Estimates, from a fitted model

IIRC the ML-estimated lattice thermal conductivity of Ce3TiBi5 is around 1.76 W/(m K). IIRC the ML-estimated high-frequency dielectric constant of As3LiO12Zr2 is around 3.02.